Machine-learning estimates, not calculations

ML-estimated r2SCAN+rVV10 gives Cmc21 Bi2SiO5(100) on R-3c LaAlO3(01-12) a separation work of 2 J m⁻².